Calculated results with some random noise added

We ran approximate DFT-r2SCAN on In migration by the interstitial mechanism in GaN [P63mc] (wurtzite, charge +1) (remark: In r2SCAN a form with the displaced host atom further from the guest, or the host further rearranged, lies up to 0.2 eV below the lowest compact form) and found that its (0 0 1) in-plane migration barrier is 2.23 eV.